* BaCa2Sc6O12 (P-6): ML-r2SCAN K 150 GPa
* Pd2PtCd (Cmmm): ML-r2SCAN K 177 GPa
* Y12Ag6Sn (Im-3): ML-r2SCAN K 56 GPa
* YRuMoPd (P4mm): ML-r2SCAN K 153 GPa
* Ta11Ru (Immm): ML-r2SCAN K 212 GPa
* Sr8Nb6AsPO28 (Pccm): ML-r2SCAN K 126 GPa
* La2Au3Si (Fddd): ML-r2SCAN K 85 GPa
* NaAgS4F18 (P-1): ML-r2SCAN K 12 GPa
* strontium orthosilicate (I4/mmm): ML-r2SCAN K 149 GPa
* Ca6Zn3Cu13B3O27 (Cmcm): ML-r2SCAN K 117 GPa
* BaAsRu2Al (P-3m1): ML-r2SCAN K 78 GPa
* MgSb4Au4 (I4/mmm): ML-r2SCAN K 77 GPa